Surrogate-model predictions

When the V_Zr defect in the first coordination shell of one B atom in place of a host Zr atom in monoclinic ZrO2 is calculated with ML-predicted HSE06 (remark: shallow levels aren't counted), the transition level above valence band (-1/-3) is 2.02 eV.
We ran estimated HSE06 on substitutional Br on the O sublattice next to Ta at a Hf site in polar orthorhombic HfO2 (remark: shallow levels aren't counted) and found that its -5/-6 thermodynamic level (from VBM) is 5.93 eV.